Machine-learning estimates, not calculations

Calculations on the S_O-Cr_i associate in baddeleyite-type HfO2 with ML-estimated hybrid DFT (HSE06) yield an Eb for S_O⁰ + Cr_i³⁺ ⇌ (S_O–Cr_i)³⁺ (> 0 is attractive) of 0.45 eV. Calculations on the Al_C-O_C associate in beta-SiC with ML-predicted hybrid DFT (HSE06) yield an Eb for neutral pair from neutral constituents (> 0 is attractive) of 2.17 eV. Calculations on Ga on Hf's site next to Sc on Hf's site in HfZrO4 [Pc] (an ordered alloy) with ML-estimated hybrid DFT (HSE06) yield an Eb for Ga_Hf³⁻ + Sc_Hf¹⁻ ⇌ (Ga_Hf–Sc_Hf)⁴⁻ (> 0 is attractive) of -0.3 eV. With ML-predicted hybrid DFT (HSE06), we obtain for the Ag_Al-Sn_Al associate in 2H-AlN an Eb for Ag_Al²⁻ + Sn_Al¹⁻ ⇌ (Ag_Al–Sn_Al)³⁻ (> 0 is attractive) of -0.49 eV. Calculations on Zn on Si's site next to interstitial Cu in alpha-quartz SiO2 [P3221] with ML-hybrid DFT (HSE06) yield an Eb for Zn_Si¹⁻ + Cu_i¹⁺ ⇌ (Zn_Si–Cu_i)⁰ (> 0 is attractive) of 2.71 eV. Calculations on interstitial Co next to interstitial Fe in diamond cubic Si [Fd-3m] with estimated hybrid DFT (HSE06) yield an Eb for Co_i¹⁺ + Fe_i¹⁺ ⇌ (Co_i–Fe_i)²⁺ (> 0 is attractive) of -0.18 eV. Calculations on the Co_i-O_i associate in monoclinic Ga2O3 with estimated hybrid DFT (HSE06) yield an Eb for Co_i¹⁺ + O_i⁰ ⇌ (Co_i–O_i)¹⁺ (> 0 is attractive) of 0.59 eV.